Within ML-DFT (r2SCAN), W2MnSr3N6 in P3m1 is found to have a log moment slope with log volume of 0.4. Within ML-r²SCAN+U, Sr3MoSb2O9 in P-3m1 is found to have a log moment slope with log volume of 0.3.